Surrogate-model predictions

CsCl-type HoHg(100) covered by orthorhombic Ta3S2(010); surrogate r2SCAN+rVV10; work of separation 2.2 J/m²
tetragonal YB4(100) covered by orthorhombic PdSi(011); surrogate r2SCAN+rVV10; work of separation 2.6 J/m²
hexagonal Zr(0001) covered by trigonal PtSe2(0001); surrogate r2SCAN+rVV10; work of separation 2.4 J/m²
delafossite PtCoO2(01-12) covered by L21 Co2FeAl(110); surrogate r2SCAN+rVV10; work of separation 3 J/m²
I-42d CdGeAs2(100) on P63mc AlN(0001)A; surrogate r2SCAN+rVV10; work of separation 2.4 J/m²
P63/mmc Cd(10-10) on I41/amd NbBO4(100); surrogate r2SCAN+rVV10 (remark: this method failed a lab check: work of separation); work of separation 0.8 J/m²
orthorhombic Co2Si(001) covered by rhombohedral Bi(01-12); surrogate r2SCAN+rVV10; work of separation 2 J/m²
tetragonal Ba2Nb5O9(001) covered by pyrite-type PdAs2(100); surrogate r2SCAN+rVV10; work of separation 1.4 J/m²
orthorhombic NdGaO3(001) covered by hexagonal HfB2(10-11); surrogate r2SCAN+rVV10 (remark: this method failed a lab check: work of separation); work of separation 2.4 J/m²
B-terminated aluminium diboride-structured MgB2(0001) with a TiAl(101) overlayer; surrogate r2SCAN+rVV10 (remark: this method has passed no lab check, and failed one on pairs that react); work of separation 5.4 J/m²
cubic Rb2TeCl6(110) covered by cubic TiRu(110); surrogate r2SCAN+rVV10 (remark: this method failed a lab check: work of separation); work of separation 2.1 J/m²
orthorhombic SrCaSn(100) covered by rhombohedral CaCN2(01-12); surrogate r2SCAN+rVV10; work of separation 0.7 J/m²
fcc Pb(110) covered by L12 ThRh3(100); surrogate r2SCAN+rVV10; work of separation 3.2 J/m²
L12 CuAu3(100) covered by L12 NbRh3(100); surrogate r2SCAN+rVV10; work of separation 4.8 J/m²
orthorhombic LiC(011) covered by tetragonal InGaP2(100) [zincblende (110)]; surrogate r2SCAN+rVV10; work of separation 0.5 J/m²
Pm-3n Nb3Ge(110) on I222 Ag2BaSnS4(001); surrogate r2SCAN+rVV10 (remark: this method failed a lab check: work of separation); work of separation 2.8 J/m²